Estimates, from a fitted model

# ML-estimated shear modulus [GPa]; ML-estimated bulk modulus [gigapascals]
LaCe0.9Sb0.1Se3: 30.9, 68
Ca0.85Co0.15MgC2O6: 48.5, 100
GeRh3: 83, 240
Y0.1La0.9O5.86: 15.3, 38
FeLiGe: 40.9, 70
Sn2KF5: 12.7, 21
AlB2Ir2: 108, 250
Cl2.85Br0.15B: 3.41, 6.2
Ni2Si3Y3: 64, 100
EuCoSb: 35.6, 55
Sn2Yb: 29.6, 53
Ag0.61Ge0.39: 25.7, 90
NNi2B2: 85, 210
Ti2.95Mn0.05Al1.1Si1.8: 91, 140
ZrHo2Br10: 8.2, 14
VY: 26.7, 68